Estimates, from a fitted model

Furthermore, AgTe$_5$Bi$_7$S$_6$ exhibits an ML-estimated energy gap of 0.76 electron-volts.
Furthermore, Al$_{0.36}$In$_{0.64}$CuTe$_2$ exhibits an ML-estimated lattice thermal conductivity of 3.41 W m⁻¹ K⁻¹.
Furthermore, Sb$_6$I$_7$ exhibits an ML-estimated formation enthalpy of -0.18 eV/atom.
Furthermore, Ca$_{2.99}$Mg$_{0.01}$Fe$_{1.98}$Al$_{0.02}$Si$_3$O$_{12}$ [Ia$\bar{3}$d] exhibits an ML-estimated bulk modulus of 160 GPa.
Furthermore, CuPt$_2$F$_{10}$ exhibits an ML-estimated shear modulus of 15.5 GPa.
Furthermore, In$_2$PdPt [P6$_3$/mmc] exhibits an ML-estimated lattice constant of 0.437 nm.
Furthermore, TmCSn (F$\bar{4}$3m) exhibits an ML-estimated heat conductivity of 18.0 W/(m K).
Furthermore, Ca$_2$CuN$_2$ exhibits an ML-estimated coefficient of thermal expansion of 13.1 10⁻⁶ K⁻¹.
Furthermore, LaSn4P12 exhibits an ML-estimated energy gap of 0.78 electron-volts.
Furthermore, NaAlS$_2$ exhibits an ML-estimated energy gap of 4.43 electron-volts.
Furthermore, B$_{0.05}$Bi$_{0.95}$MnVO$_5$ exhibits an ML-estimated energy gap of 2.56 electron-volts.
Furthermore, KAg$_2$BiS$_3$ exhibits an ML-estimated energy gap of 1.39 electron-volts.